| formula | symmetry | theory | r2SCAN E_g w/o SOC [eV] |
|---|---|---|---|
| N₁₄H₁₆O₄Se | C2/c | ML-r²SCAN | 4.36 |
| RbCsAl2Br8 | P321 | ML-r²SCAN | 4.98 |
| SnAg₂SrTe₃S | Pnnm | ML-r²SCAN | 0.53 |
| Ra₂SrNi₃H₁₈ (radium strontium nickel hydride) | P-43m | ML-r²SCAN | 2.40 |
| Sr₂Ba₂SiN₄ | Cc | ML-r²SCAN | 1.29 |
| Tl₆Li₆SeS₂O₃ | Pbam | ML-r²SCAN | 1.10 |
| Ba3Nb6Al8B4O36 | P1 | ML-r²SCAN | 3.93 |
| La₄As₂Se₉ | Pbcn | ML-r²SCAN | 1.45 |
| RaNiH₆ (radium nickel hydride) | R-3m | ML-r²SCAN | 2.71 |
| La2NCl2F | P2 | ML-r²SCAN | 3.10 |
| S₁₆H₁₅AgClN₃ | P-1 | ML-r²SCAN | 1.98 |
| Bi4Te3Se3 | Cm | ML-r²SCAN | 0.58 |